Machine-learning estimates, not calculations

At the surrogate r2SCAN+rVV10 level, a film of cubic SrMg (111) on rhombohedral B (10-11) (remark: this method failed a lab check: work of separation) shows a work of separation of 2.82 J/m². According to surrogate r2SCAN+rVV10, a film of cubic HfRu (100) on monoclinic ZrSe3 (001) (remark: this method failed a lab check: work of separation) has a work of separation of 3.26 J/m². At the surrogate r2SCAN+rVV10 level, a film of cubic ZnFe2O4 (111) on hexagonal perovskite Ba5Ta4O15 (0001) shows a work of separation of 0.39 J/m². According to surrogate r2SCAN+rVV10, a film of hexagonal ScTe (10-10) on tetragonal BaS3 (100) (remark: this method failed a lab check: work of separation) has a work of separation of 1.02 J/m². At the surrogate r2SCAN+rVV10 level, Sc(0001) on TiO2(101) (anatase structure) (remark: this method failed a lab check: a work of adhesion's change between two substrates) shows a work of separation of 2.86 J/m². According to surrogate r2SCAN+rVV10, a film of hexagonal AuSn (0001) on γ-Ni (110) has a work of separation of 3.2 J/m². According to surrogate r2SCAN+rVV10, the Rh (001)–MnP-structured NiGe (210) interface (remark: this method has passed no lab check, and failed one on pairs that react) has a work of separation of 3.77 J/m². According to surrogate r2SCAN+rVV10, the Cu (111)–monazite-structured LaPO4 (010) interface (remark: this method failed a lab check: a work of adhesion's change between two substrates) has a work of separation of 0.58 J/m².